amorphous Ta33Sr26La24Cu17 oxide / ML-r2SCAN with HSE06's shift (remark: a learned potential made the glass; this method failed a lab check) / estimated Tauc band gap 4.5 eV
WMo/a-ZrO2 gate stack / ML-r2SCAN meta-GGA (remark: a learned potential made the glass; this method failed a lab check) / effective metal work function 4.0 eV
arsenene monolayer/1T-TaSe2 / ML-r2SCAN+rVV10 / unrelaxed W_sep 0.3 J m-2
HoAl3Cl12 (P3_112) / ML-HSE06 hybrid DFT / optical permittivity ε_opt 2.5
ordered ScIn0.75Al0.25 (P4/mmm), (112) slab / ML-RPBE / E_ads of OH (RPBE) -2.1 eV
NiZnSe4 (C2/m) / ML-r2SCAN+rVV10 (remark: without LO-TO splitting) / highest-frequency Γ mode without LO–TO splitting 272 1/cm
Sc4C3 (R-3m), Sc self-interstitial / ML-DD-RSH-CAM (remark: further charges may be stable) / donor level (+/0) above Ev 0.9 eV
FeGaSi (Pmmm) / ML-r2SCAN+rVV10 / E_form -0.1 eV/atom
SbPbS2 (P3m1), Mg at the Sb position, in the growth regime where the defect forms most readily / ML-r2SCAN with HSE06 band edges (remark: further charges may be stable) / formation energy for EF in the middle of the band gap 0.5 eV
RuSi (P213), interstitial Ba / an ML model of the study of a defect (r2SCAN, against HSE06's band edges) (remark: further charges may be stable) / mid-gap defect formation energy in the most favourable chemical-potential limit 8.6 eV
TiO2 (Pbca), Nb at the Ti position / ML-HSE06 hybrid DFT (remark: further charges may be stable) / donor level (+/0) above Ev 3.7 eV
DyPtAl (Pnma) / ML-r2SCAN meta-GGA / E_form -1.3 eV/atom
C16H18N4S2 (P2_1/c) / ML-r2SCAN+rVV10 / effective mass of electrons 5 m0
NaInTe2 (R-3m), (01-15) slab / ML-r2SCAN meta-GGA / IP 5.1 eV
HoICl2 (C2/m) / ML-r2SCAN+rVV10 / E_form -2.3 eV/atom
GaAl2As3 (Cc), vacant Ga site, in the growth regime where the defect forms most readily / ML-r2SCAN+rVV10 with HSE06 band edges (remark: further charges may be stable) / formation energy for EF in the middle of the band gap 2.7 eV
amorphous SiO2/HfO2 with an oxide layer of 50% Bi and 50% Ga / ML-r2SCAN meta-GGA (remark: a learned potential made the glass; this method failed a lab check; the HfO2 is largely crystalline) / ΔVth -0.38 V
a-SiO2/a-HfO2 interface with Dy–C oxide interlayer (cation ratio 75:25) / ML-r2SCAN meta-GGA (remark: a learned potential made the glass; this method failed a lab check; the HfO2 is largely crystalline) / ΔVth -0.38 V
Ti6Nb2GeAu4N3 (P4/nmm), (001) surface / ML-RPBE / nitrogen adsorption energy calculated with the RPBE functional 1.5 eV
beta-Ti, dilute Ca solute / ML-r2SCAN meta-GGA / solution energy relative to the elemental solute 2.0 eV
V3Ti/a-Al2O3 gate stack / ML-r2SCAN meta-GGA (remark: a learned potential made the glass) / rigid work of separation 3.6 J m-2
IrO2 on Si(001) / ML-r2SCAN with HSE06 band edges (remark: this method failed a lab check) / electron injection barrier 0.6 eV
ZnSnP2 (I-42d), (213) slab, from the bulk band edges / ML-HSE06 hybrid DFT / IP 5.4 eV
BeS (F-43m), neutral vacant S site, S-rich / ML-r2SCAN meta-GGA / defect formation enthalpy ΔHf 5.4 eV